Surrogate-model predictions for materials that may not exist.

Fe2GaBe (P4/mmm) | ML-DFT-r2SCAN | modulus of rigidity 70 GPa
ThRu₅ (P6/mmm) | ML-DFT-r2SCAN | modulus of rigidity 59 GPa
Nb₄Hf₃O₂ (Cm) | ML-DFT-r2SCAN | modulus of rigidity 73 GPa
NiPdPtZn (I4̄m2) | ML-DFT-r2SCAN | modulus of rigidity 65 GPa
ZnAl₂TiN₄ (Pmn2₁) | ML-DFT-r2SCAN | modulus of rigidity 92 GPa
Cs₂Y₇P₇O₂₉ (C2) | ML-DFT-r2SCAN | modulus of rigidity 48.1 GPa
SrSb₂O₄ (P1) | ML-DFT-r2SCAN | modulus of rigidity 15.3 GPa
K₄Pt₅Ag₆Cl₁₂ (P1̄) | ML-DFT-r2SCAN | modulus of rigidity 7.9 GPa
Sc₃IrIn₂ (Cm) | ML-DFT-r2SCAN | modulus of rigidity 35.2 GPa
KTlSiSe₃ (C2/m) | ML-r2SCAN+rVV10 | modulus of rigidity 7.8 GPa
Ga3Si10Te3P5 (P-1) | ML-r2SCAN+rVV10 | modulus of rigidity 38.7 GPa
Ca₂Mg₃Ge₂Ga (Cm) | ML-DFT-r2SCAN | modulus of rigidity 38.3 GPa
OFeC (P42/mmc) | ML-DFT-r2SCAN | modulus of rigidity 38.6 GPa
Sc₄PtRhC₂S₅ (Cm) | ML-r2SCAN+rVV10 | modulus of rigidity 53 GPa
Tb₄MnOSe₆ (R32) | ML-DFT-r2SCAN | modulus of rigidity 32.1 GPa
RbAg2F4 (Fddd) | ML-DFT-r2SCAN | modulus of rigidity 10.2 GPa